Surrogate-model predictions for real and hypothetical materials (not simulated directly)

## Zr26SnO54 (R-3m)
ML-r2SCAN results
me*: 1.9 m0

## MgSiO3 orthopyroxene, Sn substitutional on Mg
ML-DD-RSH-CAM results
remark: further charges may be stable
(-/0) level relative to the valence band maximum: 8.2 eV

## Ru8Si7P (Pm-3m)
ML-r2SCAN results
modulus of rigidity: 118 GPa

## Sc3AgN (Pm-3m)
ML-r2SCAN results
bulk modulus: 114 GPa

## Mg3Be2Zn4HgSe10 (I-4m2)
ML-r2SCAN results
r2SCAN-BTE orientationally averaged lattice thermal conductivity at 300 K in the isotopically pure limit: 4 W/(m K)

## ScRh/AlN (10-10) interface
ML-r2SCAN with HSE06 band edges results
remark: this method failed a lab check
n-SBH: 2.5 eV

## ScSb (100)/KTaO3 (100) stack
ML-r2SCAN+rVV10 with HSE06 band edges results
remark: this method failed a lab check
n-SBH: -0.1 eV

## amorphous Al60Ca26Si14 oxide
ML-r2SCAN results
remark: a learned potential made the glass
formation energy per atom (ΔEf): -3.2 eV atom⁻¹

## ZrRh3Au2 (R3m), (01-12) face
ML-r2SCAN results
work function: 4.7 eV

## a-As0.6Sb0.09Se0.31
ML-r2SCAN+D3 results
remark: a learned potential made the glass
formation energy per atom (ΔEf): 0.0 eV atom⁻¹

## La5Ti2Ga2PPt2 (P4/m), (111) surface
ML-r2SCAN results
*COOH adsorption energy ΔE from r2SCAN: -2.8 eV

## TiMo3C3 (Pm-3m)
ML-r2SCAN results
enthalpy of formation: -0.2 eV atom⁻¹